Machine-learning estimates, not calculations

- SiC (carborundum) in F-43m, No. 216, vacancy-mediated Sc diffusion on the Si sublattice, 3C, charge state 0: estimated HSE06 migration barrier 5.75 eV